Surrogate-model predictions

At the surrogate HSE06 hybrid DFT level, the Ti–Li complex (Ti_Ga–Li_i) in beta-gallium oxide (C2/m, No. 12) (remark: shallow levels aren't counted) shows a transition level ε(+/2+) measured from the VBM of 3.11 eV.
According to ML-predicted HSE06 hybrid DFT, the Ta–Ti complex (Ta_Zr–Ti_Zr) in monoclinic zirconia (remark: shallow levels aren't counted) has a transition level ε(-/0) measured from the VBM of 4.75 eV.